Machine-learned estimates follow: all values approximate what the named method would give, and none is a calculation or measurement. Some random noise has been added.

ML-estimated DFT-r2SCAN predicts the relaxed separation work (lower of the values for leaving the impurity on the film or on the substrate) for a layer of W(110) on a substrate of baddeleyite-structured HfO2(-111) with S at a coverage of 0.67 ML sandwiched between them (remark: not checked against measurements) to be 0.17 J/m2.
With the ML-estimated DFT-HSE06 functional, the binding energy (isolated defects minus complex) for neutral defects for an Au–Cd defect pair (Au_i–Cd_Ge) in zinc blende Si0.5Ge0.5 (F-43m, an ordered alloy) works out to about 1.9 eV.
The table lists the ML-estimated DFT-HSE06 complex binding energy for neutral defects (positive if bound) for interstitial H next to interstitial Mn in 4H-SiC (P63mc) as 2.03 eV.
Method: ML-estimated DFT-HSE06; property: pairing energy (neutral pair from neutral constituents, positive means attraction); structure: the La_Ge–Li_i center in zinc-blende SiGe (ordered alloy); value: about 2.48 eV.
The ML-estimated DFT-HSE06 prediction for the binding energy (neutral pair from neutral constituents, > 0 is attractive) of the complex formed by interstitial titanium and a chlorine-for-carbon substitution in 3C-SiC is 0.33 eV.
Q: What is the ML-estimated DFT-r2SCAN solute segregation energy (energy with the dopant at its preferred interface site less that with it in the semiconductor) for a single Cu interstitial at the VSi2/Ge(111) interface (remark: an idealized interface)? A: -1.6 eV.
Entry for MoSi2(001) coated with Co(0001), with 0.17 ML of N at the boundary (remark: not checked against measurements): ML-estimated DFT-r2SCAN work of separation (relaxed separated slabs minus the joined interface, per unit area, with the impurity on its preferred side) = 3.6 J/m2.
Evaluating the binding energy Eb (energy cost of separating the pair) for neutral pair from neutral constituents for N on Ge's site next to interstitial Ag in zinc-blende SiGe (F-43m, an ordered alloy) with ML-estimated DFT-HSE06 gives 1.7 eV.
Within ML-estimated DFT-r2SCAN, the interface segregation energy (lowest-energy interface site minus semiconductor bulk site) for interstitial Al at the buried interface of Ga-covered Si(111) (remark: an idealized interface) comes to about -2.23 eV.
Note on the Ni-Au pair (Niᵢ–Au_In) in ZB InP: binding energy of the complex (energy cost of separating the pair) for neutral defects with ML-estimated DFT-HSE06 is about 1.43 eV.
For the Zn(0001)/LiGaO2(100) boundary decorated with Si impurities at 3.2e14 cm⁻² (remark: not checked against measurements), the relaxed separation energy per unit area expected from ML-estimated DFT-r2SCAN is 1.06 J/m2.
The ML-estimated DFT-HSE06 data give the Eb for neutral pair from neutral constituents (energy cost of separating the pair) for interstitial Al next to interstitial Fe in rutile SnO2 (P42/mnm) as -0.6 eV.
The table lists the ML-estimated DFT-HSE06 binding energy E_b (positive = bound) for neutral pair from neutral constituents for the (Fe_Ga–N_i) defect complex in monoclinic Ga2O3 as about 2.4 eV.
Applied to the Zn-on-Si substitution in the interfacial region of Hf2La2O7/Si(001) (remark: an idealized interface; a learned potential made the glass), ML-estimated DFT-r2SCAN gives the interfacial segregation energy (energy at the preferred interface site, taking the semiconductor interior as zero) as -0.20 eV.
In the ML-estimated DFT-r2SCAN description of the Nb(110)/Ta-terminated tungsten carbide-structured TaN(0001) stack with a sheet density of 1.3e15 Mn atoms per cm² between the layers (remark: not checked against measurements), the relaxed separation work (lower of the values for leaving the impurity on the film or on the substrate) is 5.02 J/m2.
The ML-estimated DFT-r2SCAN value of the impurity-modified work of separation for B-terminated TaB2(0001) coated with Cu(111), with 0.31 ML of H at the boundary (remark: not checked against measurements) is about 1.7 J/m2.
